# Properties predicted by machine learning for real and hypothetical materials (not calculations)

With ML-r²SCAN+rVV10, we obtain for bcc Nb(111) on an aragonite-type LaBO3(100) substrate, lattice match 2 a shortest interfacial contact distance of 2.1 Å.

Calculations on a film of bcc Mo(110) on β-Mg2V2O7(001) with ML-r²SCAN+rVV10 with HSE06 band edges (remark: this method failed a lab check) yield a hole injection barrier of 3.8 eV.